Output of a DFT surrogate (not simulated directly)

At the ML-r2SCAN level, IrRh2Au [P4/mmm] shows a plasma frequency ω_p of 6.6 eV.
According to ML-r2SCAN, Co1 Mo1 Ni3 [Cm, monoclinic] has a plasma frequency ω_p of 2.7 eV.
According to ML-r²SCAN+rVV10, AlZn8In7As7P [Amm2] has a plasma frequency ω_p of 2.1 eV.
At the ML-r2SCAN level, Se3 Te1 Y3 [I4_132, cubic] shows a plasma frequency ω_p of 2.5 eV.
At the ML-r2SCAN level, La2InSb2 [P4/mbm] shows a plasma frequency ω_p of 2.8 eV.
At the ML-r2SCAN level, Nb5 Ta2 W5 [P-62c, hexagonal] shows a plasma frequency ω_p of 5.9 eV.
According to ML-r²SCAN+U, Ba1 Nb2 O6 Ti2 [P4/mmm, tetragonal] has a plasma frequency ω_p of 2.2 eV.
At the ML-r2SCAN level, TiV3ReMo2 [Amm2] shows a plasma frequency ω_p of 5.1 eV.
At the ML-r2SCAN level, Co12 Cr1 Mo1 [P2_1/m, monoclinic] shows a plasma frequency ω_p of 3.3 eV.
According to ML-r2SCAN, Ca2NiGe3 [R-3m] has a plasma frequency ω_p of 3.8 eV.
At the ML-r2SCAN level, Th3Sc7As3Se4 [I4/mmm] shows a plasma frequency ω_p of 3.2 eV.
At the ML-r²SCAN+rVV10 level, Ge4 Pt3 Rh1 Sr2 [P-4m2, tetragonal] shows a plasma frequency ω_p of 4.3 eV.